A fitted model's guesses for known or invented materials (not simulated directly).

[ML-DFT-r2SCAN] triclinic Th3Ti3PdO14 (P-1, #2): electronic permittivity = 5.98
[ML-DFT-r2SCAN] Pt3AuAl2 (Cmmm): formation energy = -0.79 eV per atom
[an ML model of the study of adsorption in HSE06 (starting from r²SCAN's structures)] (101)-oriented tetragonal Mg4SnPo2 surface (I4/m, #87): adsorption energy of CO by HSE06 = -0.36 eV
[ML-r²SCAN+rVV10] In–Ga–Sn–Ge–O glass (18.9 at.% In, 12.3 at.% Ga, 4.2 at.% Sn, 3.1 at.% Ge and 61.5 at.% O) (remark: a learned potential made the glass): density = 6.21 g/cm³
[ML-DFT-HSE06] monoclinic Ca2GaTaO6 (P2_1/m, #11): estimated band gap = 5.25 eV
[ML-DFT-r2SCAN] monoclinic Li2ScNbAgF11 (Pm, #6): hole mass = 23.7 m_e
[ML-HSE06 + SOC] GaP0.3125As0.6875/In0.3125Al0.375Ga0.3125P heterojunction, strained to GaAs (001) (remark: this method failed a lab check): electron barrier from the first layer into the second = -0.05 eV
[ML-DFT-r2SCAN] orthorhombic Ag2CuTaS4 (Pmn2_1, #31) (remark: without LO-TO splitting): highest zone-center phonon frequency = 424 cm⁻¹
[ML-r²SCAN+rVV10] (0001)-oriented trigonal SSn surface (P-3m1, #164): surface energy = 0.16 J/m²
[ML-r²SCAN+rVV10] Pa-3 PdSb2(100) on P63mc Al4SiC4(10-10) (remark: this method failed a lab check): work of separation = 1.65 J/m²
[ML-GW (G0W0 from HSE06)] tetragonal Hg2Zn3SeS4 (I-4m2, #119): estimated band gap = 1.87 eV
[ML-DFT-HSE06] tetragonal CdBeTe2 (I-42d, #122), Li_Cd (remark: further charges may be stable): transition level above valence band (0/-1) = 0.08 eV